Machine-learning estimates, not calculations

{"formula": "monoclinic HfO2", "sg": "P21/c", "case": "extra O atom between lattice sites immediately neighbouring the Lu_Hf substitutional defect", "xc": "ML-estimated HSE06", "charge-conserving binding energy for Lu_Hf(-1) + O_i(+1) → Lu_Hf–O_i(0) [eV]": 0.61}